Crystal & Theory & Remark & Young's modulus [GPa] \\
\hline
amorphous Ti57Si34La9 oxide & ML-r2SCAN+rVV10 & a learned potential made the glass & 90 \\
amorphous Si58Ca37Al5 oxynitride with 50% N & ML-r2SCAN+rVV10 & a learned potential made the glass & 118 \\
amorphous P16Ge14Se70 & ML-r2SCAN+rVV10 & a learned potential made the glass & 14.3 \\
amorphous Al61Sn26Fe13 oxide & ML-r2SCAN+rVV10 & a learned potential made the glass & 148 \\